Surrogate-model predictions

Crystal  Space group  Case  Functional  Result
sinoite (N2OSi2)  -  complex formed by substitutional Zr on the Si site and substitutional C on the O site  ML-estimated HSE06  Eb (positive if bound) for (C_O–Zr_Si) (q = +3) formed from C_O (q = +1) + Zr_Si (q = 0) + 2 h⁺ 1.06 eV
hexagonal La2O3  -  complex formed by substitutional Y on the La site and substitutional B on the La site  ML-HSE06  Eb (positive if bound) for Fermi energy at the conduction band edge 0.07 eV
hexagonal AlN  #186  Pd diffusing interstitially, wurtzite, q=+2  ML-HSE06  migration barrier 1.79 eV
cubic AsB  #216  complex formed by an interstitial F atom and substitutional Be on the B site  surrogate HSE06  Eb (positive if bound) for neutral pair from neutral constituents 1.93 eV